Properties predicted by machine learning for materials that may not exist.

crystal; space group; method; ρ(300 K) [micro-ohm cm]
Ba5 Ce2 Ir3; Ibam; ML-DFT-r2SCAN; 141
Ba8 Ca5 Hf5; I4/mmm; ML-DFT-r2SCAN; 123
Ge2 Sc1 Sm2; P4/mbm; ML-DFT-r2SCAN; 86
Ba1 C1 Ga1; P-1; ML-PBEsol + SOC; 60
Pd1 Te2 Y6; P-62m; ML-DFT-r2SCAN; 123
C2 Ga2 Nb3; R-3m; ML-DFT-r2SCAN; 31.0
Ba1 Fe1 N4 Pu2; Cmcm; ML-DFT-PBEsol; 141
CoGaTaS5; C2/m; ML-PBEsol + SOC; 117
VSb2; P6/mmm; ML-PBEsol + SOC; 62
Mg2 Ni1 Sc1; Cmcm; ML-DFT-r2SCAN; 26.6
Ac4 Br3 P2; P-3m1; ML-DFT-r2SCAN; 72
B4 C3 K4 Y2; R-3; ML-DFT-r2SCAN; 22.1
Ag2 Cu1 Pd1; P4/mmm; ML-DFT-r2SCAN; 2.29
Ir1 Sb1 Te1 Ti1 W1 Zr1; I-4m2; ML-PBEsol + SOC; 52
Au1 Hf2 P1; R-3m; ML-DFT-r2SCAN; 35.7
Ni1 Pt1; I4_1/amd; ML-DFT-PBEsol; 6.5
Ca1 In1 Sn1; P6_3/mmc; ML-DFT-r2SCAN; 54
C3 Nb6 Sb1 Si2; Amm2; ML-DFT-r2SCAN; 46.1
Bi8 Ca1 Pu1 Y5; P-3m1; ML-PBEsol + SOC; 53
Ga1 Pu2; P6_3/mmc; ML-DFT-r2SCAN; 124
Ag1 Be2 Cu6 Fe1 Mg1 Y1; C2; ML-DFT-PBEsol; 32.5
Cu13Al3; Amm2; ML-DFT-r2SCAN; 5.3
Hf4 N3 O1; Pm-3m; ML-PBEsol + SOC; 18.9
C5 N3 Zr8; R-3m; ML-DFT-r2SCAN; 13.5